## amorphous Al0.29Si0.28Ba0.22La0.21Ox
ML-r²SCAN with HSE06's shift results
remark: a learned potential made the glass; this method failed a lab check
predicted Tauc optical gap: 5.99 eV

## amorphous Hf0.42Sr0.39Ta0.19Ox
ML-r²SCAN with HSE06's shift results
remark: a learned potential made the glass; this method failed a lab check
predicted Tauc optical gap: 5.28 eV

## amorphous La84Ti16 oxynitride with 34% N
ML-r²SCAN with HSE06's shift results
remark: a learned potential made the glass; this method failed a lab check
predicted Tauc optical gap: 3.06 eV

## amorphous Cu78Lu22 oxide
ML-r²SCAN with HSE06's shift results
remark: a learned potential made the glass; this method failed a lab check
predicted Tauc optical gap: 3.37 eV

## amorphous Ge38Se45S17
ML-r²SCAN with HSE06's shift results
remark: a learned potential made the glass; this method failed a lab check
predicted Tauc optical gap: 1.49 eV

## amorphous La0.88B0.08Hf0.04Ox
ML-r²SCAN with HSE06's shift results
remark: a learned potential made the glass; this method failed a lab check
predicted Tauc optical gap: 4.98 eV

## amorphous Te0.45Ag0.21Mg0.17S0.17
ML-r²SCAN with HSE06's shift results
remark: a learned potential made the glass; this method failed a lab check
predicted Tauc optical gap: 0.82 eV

## amorphous Se0.47Bi0.35Te0.18
ML-r²SCAN with HSE06's shift results
remark: a learned potential made the glass; this method failed a lab check
predicted Tauc optical gap: 1.19 eV

## amorphous Zr0.8Ta0.2Ox
ML-r²SCAN with HSE06's shift results
remark: a learned potential made the glass; this method failed a lab check
predicted Tauc optical gap: 4.90 eV

## amorphous Se0.82Si0.18
ML-r²SCAN with HSE06's shift results
remark: a learned potential made the glass; this method failed a lab check
predicted Tauc optical gap: 1.73 eV

## amorphous Al0.69Mg0.23B0.08Ox
ML-r²SCAN with HSE06's shift results
remark: a learned potential made the glass; this method failed a lab check
predicted Tauc optical gap: 5.34 eV

## amorphous aluminum silicon oxynitride (Al0.63Si0.37O1.184N0.334)
ML-r²SCAN with HSE06's shift results
remark: a learned potential made the glass; this method failed a lab check
predicted Tauc optical gap: 5.39 eV

## amorphous Te0.62Sb0.34Ge0.04
ML-r²SCAN with HSE06's shift results
remark: a learned potential made the glass; this method failed a lab check
predicted Tauc optical gap: 0.65 eV

## amorphous ZrSiOx (Zr:Si = 66:34)
ML-r²SCAN with HSE06's shift results
remark: a learned potential made the glass; this method failed a lab check
predicted Tauc optical gap: 5.36 eV

## amorphous hafnium titanium oxide (Ti/(Hf+Ti) = 0.19)
ML-r²SCAN with HSE06's shift results
remark: a learned potential made the glass; this method failed a lab check
predicted Tauc optical gap: 4.32 eV

## amorphous Ge82B18 oxynitride with 38% N
ML-r²SCAN with HSE06's shift results
remark: a learned potential made the glass; this method failed a lab check
predicted Tauc optical gap: 3.63 eV

## amorphous silicon strontium oxynitride (Si0.83Sr0.17O1.135N0.463)
ML-r²SCAN with HSE06's shift results
remark: a learned potential made the glass; this method failed a lab check
predicted Tauc optical gap: 5.41 eV

## amorphous Bi52Pb48 oxide
ML-r²SCAN with HSE06's shift results
remark: a learned potential made the glass; this method failed a lab check
predicted Tauc optical gap: 2.82 eV

## amorphous Si40Hf34Zr15Al11 oxide
ML-r²SCAN with HSE06's shift results
remark: a learned potential made the glass; this method failed a lab check
predicted Tauc optical gap: 5.70 eV

## amorphous As0.45Te0.45Sb0.1
ML-r²SCAN with HSE06's shift results
remark: a learned potential made the glass; this method failed a lab check
predicted Tauc optical gap: 0.64 eV

## amorphous Si0.48Al0.31B0.21Ox
ML-r²SCAN with HSE06's shift results
remark: a learned potential made the glass; this method failed a lab check
predicted Tauc optical gap: 6.88 eV

## Ga0.59La0.41 glass
ML-r²SCAN with HSE06's shift results
remark: a learned potential made the glass; this method failed a lab check
predicted Tauc optical gap: 2.12 eV

## amorphous Si64B22Ge9Ba5 oxide
ML-r²SCAN with HSE06's shift results
remark: a learned potential made the glass; this method failed a lab check
predicted Tauc optical gap: 6.45 eV

## amorphous Zn0.5Sn0.38W0.12Ox
ML-r²SCAN with HSE06's shift results
remark: a learned potential made the glass; this method failed a lab check
predicted Tauc optical gap: 3.05 eV

## amorphous Bi0.59Te0.28Sb0.13
ML-r²SCAN with HSE06's shift results
remark: a learned potential made the glass; this method failed a lab check
predicted Tauc optical gap: 0.54 eV

## amorphous Al0.36Mg0.28Zr0.21Hf0.15Ox
ML-r²SCAN with HSE06's shift results
remark: a learned potential made the glass; this method failed a lab check
predicted Tauc optical gap: 5.55 eV

## amorphous Nb60La24Ir13Pb3 oxide
ML-r²SCAN with HSE06's shift results
remark: a learned potential made the glass; this method failed a lab check
predicted Tauc optical gap: 3.99 eV

## amorphous Ag21Sb36Te36Se7
ML-r²SCAN with HSE06's shift results
remark: a learned potential made the glass; this method failed a lab check
predicted Tauc optical gap: 0.44 eV

## amorphous silicon aluminum lanthanum oxynitride (Si0.51Al0.33La0.16O1.602N0.102)
ML-r²SCAN with HSE06's shift results
remark: a learned potential made the glass; this method failed a lab check
predicted Tauc optical gap: 6.09 eV

## amorphous Hf0.74Mg0.26Ox
ML-r²SCAN with HSE06's shift results
remark: a learned potential made the glass; this method failed a lab check
predicted Tauc optical gap: 5.58 eV

## amorphous Hf40Zr33Ti15Sc12 oxide
ML-r²SCAN with HSE06's shift results
remark: a learned potential made the glass; this method failed a lab check
predicted Tauc optical gap: 4.45 eV

## amorphous La0.34Ti0.33Sc0.18Zr0.15Ox
ML-r²SCAN with HSE06's shift results
remark: a learned potential made the glass; this method failed a lab check
predicted Tauc optical gap: 4.58 eV